Estimates for ideal, clean interfaces

Rh(001) on B-ended HfB2(0001) (aluminium diboride structure)
functional: ML-r2SCAN+rVV10
remark: this method has passed no lab check, and failed one on pairs that react
work of separation: 5.66 J/m²

Sr(111) on top of baddeleyite-type ZrO2(−111)
functional: ML-r2SCAN+rVV10
remark: this method failed a lab check: a work of adhesion's change between two substrates
work of separation: 1.01 J/m²

Cu3Au(110) on Ni3S2(10-11)
functional: ML-r2SCAN+rVV10
work of separation: 1.93 J/m²

Pt3Si(11-1) on Ca2SiO4(110)
functional: ML-r2SCAN+rVV10
remark: this method failed a lab check: work of separation
work of separation: 0.65 J/m²

LaZn5(10-10) on Pt3Te4(0001)
functional: ML-r2SCAN+rVV10
work of separation: 1.44 J/m²

Sb(0001) on PdGa(111)
functional: ML-r2SCAN+rVV10
work of separation: 1.53 J/m²

TiH2(101) on cubic GeTe(111)
functional: ML-r2SCAN+rVV10
remark: this method failed a lab check: work of separation
work of separation: 0.88 J/m²

NbB(010) on W5Si3(101)
functional: ML-r2SCAN+rVV10
work of separation: 5.23 J/m²

Ta2Ni(211) on Cu(100)
functional: ML-r2SCAN+rVV10
work of separation: 4.22 J/m²

LaLuO3(100) on PbS(110)
functional: ML-r2SCAN+rVV10
work of separation: 1.03 J/m²

Au(111) on CuAu(110)
functional: ML-r2SCAN+rVV10
work of separation: 2.7 J/m²

Cu(001) on top of brookite-type TiO2(110)
functional: ML-r2SCAN+rVV10
remark: this method failed a lab check: a work of adhesion's change between two substrates
work of separation: 0.92 J/m²

NbO(100) on PdGe(011)
functional: ML-r2SCAN+rVV10
work of separation: 2.86 J/m²

Sr(001) on top of SrMoO4(001)
functional: ML-r2SCAN+rVV10
remark: this method failed a lab check: a work of adhesion's change between two substrates
work of separation: 0.81 J/m²

TaN(11-20) (P-6m2) on HfMo2(110)
functional: ML-r2SCAN+rVV10
work of separation: 4.45 J/m²

P63mc MoN(10-10) on Fm-3m PaAs(100)
functional: ML-r2SCAN+rVV10
work of separation: 2.88 J/m²

TiB2(0001) on Cs2S3(110)
functional: ML-r2SCAN+rVV10
remark: this method failed a lab check: work of separation
work of separation: 1.73 J/m²

Fm-3m ZrO2(110) on P-31m CaSb2O6(10-12)
functional: ML-r2SCAN+rVV10
work of separation: 1.83 J/m²

Co2FeAl(111) on CeO2(111)
functional: ML-r2SCAN+rVV10
remark: this method failed a lab check: work of separation
work of separation: 2.9 J/m²

YPo(100) on Nb3Au(110)
functional: ML-r2SCAN+rVV10
work of separation: 1.99 J/m²

YB4(110) on LaCuOSe(101)
functional: ML-r2SCAN+rVV10
remark: this method failed a lab check: work of separation
work of separation: 2.25 J/m²

F-43m LuNiSb(100) on P63/mmc BaAgP(10-10)
functional: ML-r2SCAN+rVV10
work of separation: 1.48 J/m²

Ru(0001) on top of C49-type TiSi2(010)
functional: ML-r2SCAN+rVV10
remark: this method has passed no lab check, and failed one on pairs that react
work of separation: 4.76 J/m²

CsAgO(110) on AgCuS(010)
functional: ML-r2SCAN+rVV10
work of separation: 0.41 J/m²